Estimated by a model fitted to DFT

Q: What does ML-estimated HSE06 give for N on Ge's site next to interstitial C in diamond-cubic Ge [Fd-3m]?
A: The pair binding energy for N_Ge^× + C_i^× ⇌ (N_Ge–C_i)^× (> 0 is attractive) is 2.71 eV.

Q: What does ML-estimated HSE06 give for a pair made of silicon-site lanthanum and silicon-site manganese in β-Si3N4 [P63/m]?
A: The pair binding energy for La_Si^• + Mn_Si^• ⇌ (La_Si–Mn_Si)^•• (> 0 is attractive) is 0.3 eV.

Q: What does ML-HSE06 give for a pair made of aluminum-site beryllium and chromium at an interstitial site in 2H-AlN (remark: shallow levels aren't counted)?
A: The (0/−) CTL above the VBM is 4.58 eV.

Task: estimate the estimated HSE06 result for a pair made of a vacancy on the zinc sublattice and copper at an interstitial site in sphalerite (ZnS).
Answer: pair binding energy for V_Zn′′ + Cu_i^• ⇌ (V_Zn–Cu_i)′ (> 0 is attractive) 1.94 eV

Task: estimate the ML-estimated HSE06 result for a pair made of a vacancy on the nitrogen sublattice and manganese at an interstitial site in wurtzite GaN (remark: shallow levels aren't counted).
Answer: (+/0) CTL below the CBM 0.72 eV

Task: estimate the ML-HSE06 result for a pair made of oxygen-site arsenic and a vacancy on the zirconium sublattice in monoclinic ZrO2 (remark: shallow levels aren't counted).
Answer: (+/−) CTL above the VBM 2.79 eV

Q: What does ML-predicted HSE06 give for migration of the hafnium interstitial in diamond-cubic Si (net charge +4)?
A: The migration barrier is 1.62 eV.

Task: estimate the ML-predicted HSE06 result for Ga on Al's site next to Sr on Al's site in α-Al2O3 [R-3c].
Answer: pair binding energy for Ga_Al^× + Sr_Al′ ⇌ (Ga_Al–Sr_Al)′ (> 0 is attractive) 0.06 eV